Machine-learning estimates, not calculations

ML-HSE run on α-Al2O3 (R-3c), interstitial C next to interstitial vanadium (V, which isn't a vacancy) finished: E_b (isolated defects minus complex) for C(i) (q = 0) + vanadium(i) (q = +2) ⇌ (C(i)–vanadium(i)) (q = +2) = 1.56 eV
surrogate HSE06 run on monoclinic HfO2, F_O-La_Hf pair finished: energy lowering upon pairing, F_O(+1) + La_Hf(0) → F_O–La_Hf(+1) = 0.33 eV